According to ML-r²SCAN, LiTi$_{4}$N$_{5}$ (C2/m, No. 12) has a formation enthalpy of -1.77 eV per atom.

At the ML-r²SCAN level, Tl$_{2}$Ge$_{2}$SnTe$_{4}$ (Amm2, No. 38) shows a formation enthalpy of -0.17 eV per atom.

At the ML-r²SCAN level, TaCo5Al4 (P4/mmm) shows a formation enthalpy of -0.44 eV per atom.

At the ML-r2SCAN+U level, Na3Mg3Cr9Fe9O32 (Cc) shows a formation enthalpy of -2.14 eV per atom.